Predictions of a model fitted to DFT:

Task: estimate the ML-r2SCAN result for YAlN2 [Pna2_1, No. 33].
Answer: vibrational free energy (600 K) -19 meV/atom